Surrogate-model predictions

ML-estimated r2SCAN+rVV10 gives a film of VTc(111) on TaNi3(001) a work of separation of 4.29 J/m².
ML-estimated r2SCAN+rVV10 gives a film of aluminum diboride (10-11) on CaMgC2O6(21-34) (remark: this method failed a lab check: work of separation) a work of separation of 0.67 J/m².
ML-estimated r2SCAN+rVV10 gives a film of nickel disilicide (111) on VIr3(100) a work of separation of 4.41 J/m².
ML-estimated r2SCAN+rVV10 gives a film of aluminum(100) on molybdenum diboride (01-12) a work of separation of 3.07 J/m².